Estimates, from a fitted model

For each compound: ML-estimated formation energy [eV/atom]; ML-estimated average atomic volume [Å³]; ML-estimated Debye temperature [K]; ML-estimated highest optical phonon frequency [cm^-1]
ordered CdBr₁.₂I₀.₈: -0.93, 31.6, 136, 167
KCs₂NdF₆ (Fm3̄m): -3.54, 21.6, 219, 429
Sm₄Cr₄Cd₂C₇: -0.33, 14.41, 384, 763
YAu3: -0.66, 19.31, 186, 157
Si3Hg12Ag2S19: -0.37, 22.9, 176, 550
SrSb₂: -0.70, 31.4, 203, 165
KNiN: -0.14, 19.83, 285, 891
Ca₀.₂₅Zn₀.₇₅O: -2.14, 12.87, 398, 592
B₂Ba: -0.17, 18.37, 372, 826
ZrSc: -0.12, 23.9, 296, 188
LiPO: -1.71, 13.84, 466, 820
RbH₂ClO: -1.49, 18.12, 208, 2388
Fe3Cu3GeSe4S3: -0.43, 19.68, 259, 362
Hf3Ni5: -0.49, 14.44, 290, 268
ZrZn₃: -0.36, 16.53, 351, 222
LuGa2 (Cmcm): -0.62, 19.54, 279, 240
TaRh2: -0.55, 14.86, 315, 252
Ga₃Zn: -0.05, 18.61, 291, 235
RbMoO3: -2.10, 13.04, 499, 579
YGa₃: -0.59, 19.26, 278, 217
Ba₃Bi₂: -1.07, 43.9, 137, 116
InSI: -0.67, 31.8, 149, 339
Li₂Er₂Zn₃S₇: -1.60, 20.1, 305, 378
ordered GeB₂Se₃.₅S₀.₅: -0.29, 20.9, 229, 842
TmV: 0.05, 21.2, 212, 185
Ce1.56Sn0.44O3: -3.41, 15.78, 365, 569
Ho₆MnSO₁₂: -3.40, 13.46, 396, 831
LuTa₃O₉: -3.28, 11.96, 420, 928
SmCrCl6: -1.97, 24.9, 215, 352
KMoH₃O₅: -1.61, 12.91, 285, 2459
Br₆Cs₂Hf (Fm3̄m): -1.98, 35.5, 121, 217
BiS₀.₂Te₀.₈I: -0.29, 35.8, 127, 213